Surrogate-model predictions

We ran ML-estimated r2SCAN+rVV10 on Rb2S(110) with a MgPd(110) overlayer (remark: this method failed a lab check: work of separation) and found that its work per unit area to separate the interface into two free surfaces is 0.7 J m⁻².
When β-W(110) with a Ti2GaN(0001) overlayer is calculated with ML-estimated r2SCAN+rVV10, the work per unit area to separate the interface into two free surfaces is 5.29 J m⁻².
When PtGeSe(010) with an In(101) overlayer is calculated with ML-estimated r2SCAN+rVV10 (remark: this method failed a lab check: work of separation), the work per unit area to separate the interface into two free surfaces is 1.06 J m⁻².
When GdSb(100) with a NbSe2(0001) overlayer is calculated with ML-estimated r2SCAN+rVV10, the work per unit area to separate the interface into two free surfaces is 1.5 J m⁻².
We ran ML-estimated r2SCAN+rVV10 on Au(111) on VN(110) (rock salt structure) (remark: this method has passed no lab check, and failed one on pairs that react) and found that its reversible work per unit area to separate the interface into two free surfaces is 2.08 J m⁻².
When YSb(100) with a CuTe(001) overlayer is calculated with ML-estimated r2SCAN+rVV10, the work per unit area to separate the interface into two free surfaces is 0.38 J m⁻².
When AlInAs2(112) [zincblende (110)] with a RuB2(001) overlayer is calculated with ML-estimated r2SCAN+rVV10 (remark: this method failed a lab check: work of separation), the work per unit area to separate the interface into two free surfaces is 1.9 J m⁻².
We ran ML-estimated r2SCAN+rVV10 on Cmce Ba5Sb4(201) on Fm-3m KCl(100) and found that its work per unit area to separate the interface into two free surfaces is 0.39 J m⁻².
When MgAl2C2(0001) with a TaO2(101) overlayer is calculated with ML-estimated r2SCAN+rVV10 (remark: this method failed a lab check: work of separation), the work per unit area to separate the interface into two free surfaces is 1.8 J m⁻².
We ran ML-estimated r2SCAN+rVV10 on V3Si(110) with a Hf2Si(211) overlayer and found that its work per unit area to separate the interface into two free surfaces is 4.1 J m⁻².
We ran ML-estimated r2SCAN+rVV10 on TaRu(110) with a TmAu(111) overlayer and found that its work per unit area to separate the interface into two free surfaces is 3.27 J m⁻².
We ran ML-estimated r2SCAN+rVV10 on TlErS2(0001) with a PdTe2(0001) overlayer (remark: this method failed a lab check: work of separation) and found that its work per unit area to separate the interface into two free surfaces is 0.3 J m⁻².
We ran ML-estimated r2SCAN+rVV10 on BAs(100) with a fcc Co(100) overlayer (remark: this method failed a lab check: work of separation) and found that its work per unit area to separate the interface into two free surfaces is 3.68 J m⁻².
When Ta6S(001) with a ZrGe(001) overlayer is calculated with ML-estimated r2SCAN+rVV10, the work per unit area to separate the interface into two free surfaces is 3.73 J m⁻².
When KN3(112) with a Nb(110) overlayer is calculated with ML-estimated r2SCAN+rVV10 (remark: this method failed a lab check: work of separation), the work per unit area to separate the interface into two free surfaces is 0.78 J m⁻².
When C2/m CoGe(100) on P63/mmc K3Sb(10-11) is calculated with ML-estimated r2SCAN+rVV10 (remark: this method failed a lab check: work of separation), the work per unit area to separate the interface into two free surfaces is 0.93 J m⁻².